Machine-learning estimates, not calculations

estimated r2SCAN meta-GGA predicts that P migration by the interstitial mechanism in GeO2 (P42/mnm) (rutile, charge -1) has a migration barrier of 1.55 eV. ML-estimated HSE06 hybrid DFT predicts that the Mn_Al-O_N complex in AlN has a complex binding energy (positive = bound) for neutral pair from neutral constituents of 4.12 eV.